README: all listed values are machine-learned estimates of what the stated method would give and should not be cited as calculations or measurements. Some random noise has been added.

We report the ML-predicted HSE06 complex binding energy (positive = bound) for neutral pair from neutral constituents for Si on Ga's site next to interstitial W in zinc-blende GaP (F-43m) as about 0.3 eV.
Note on a vacancy of C next to Te on C's site in C (Fd-3m): binding energy of the complex (energy released on pairing) for neutral pair from neutral constituents with ML-predicted HSE06 is 11.4 eV.
The pairing energy for neutral defects (energy released on pairing) for the complex formed by a substitutional P impurity at the O site and a substitutional Ag impurity at the Be site in wurtzite beryllium oxide, according to ML-predicted HSE06, is about 2.42 eV.
Density functional theory with ML-predicted HSE06 puts the E_bind (neutral defects, isolated defects minus complex) for a defect pair of hydrogen at an interstitial site and a molybdenum substitutional on gallium in GaP at about 1.47 eV.
This section concerns the (Ru_i + S_O) complex in cassiterite (SnO2), whose complex binding energy (> 0 is attractive) for neutral defects in ML-predicted HSE06 is about 0.84 eV.
If you need the Eb for neutral pair from neutral constituents (energy released on pairing) for a vacant As site neighboring a F dopant on an As site in cubic boron arsenide (F-43m, No. 216), ML-predicted HSE06 gives 1.21 eV.
Property: defect binding energy (pair and separate parts all uncharged, positive means bound); system: a pair of adjacent defects in ML tungsten diselenide comprising a single lanthanum atom replacing W and the bromine-on-Se substitution; ML-predicted HSE06 value: 2.0 eV.
With ML-predicted HSE06, the binding energy of the complex for neutral defects (> 0 is attractive) for a vacancy of In next to Si on In's site in bixbyite In2O3 (Ia-3) is 2.45 eV.
According to ML-predicted HSE06, the pairing energy (positive = bound) for neutral defects for a pair made of Cu-site Co and Cu-site Nb (Co_Cu–Nb_Cu) in cuprous oxide (Pn-3m) equals 2.61 eV.
With the ML-predicted HSE06 functional, the binding energy (drop in energy from two distant neutral defects to one neutral pair) for manganese on the Mo sublattice and the H_S substitutional defect side by side in ML molybdenum disulfide works out to 1.4 eV.
Within ML-predicted HSE06, the binding energy (positive if they attract) (between neutral defects) for a Sr–O defect pair (Sr_{Ga}–O_{N}) in wurtzite gallium nitride comes to 4.1 eV.
Going by ML-predicted HSE06, the binding energy (neutral defects, positive means attraction) for the Ni$_\text{i}$-N$_\text{P}$ associate in zinc blende indium phosphide (No. 216) should be 0.5 eV.
Going by ML-predicted HSE06, the pairing energy (energy cost of separating the pair) for neutral defects for the Ta-Sn pair (Ta$_{In}$–Sn$_{In}$) in indium gallium zinc oxide (P2/m, ordered alloy structure) should be -0.9 eV.
The entry for a Pd–F defect pair (Pd_La–F_O) in rhombohedral lanthanum aluminium oxide (No. 167) records the ML-predicted HSE06 association energy (positive if bound) for neutral pair from neutral constituents as about 1.9 eV.
We report the ML-predicted HSE06 binding energy (positive if they attract) (between neutral defects) for C on N's site next to interstitial Li in h-BN (P63/mmc) as 4.1 eV.
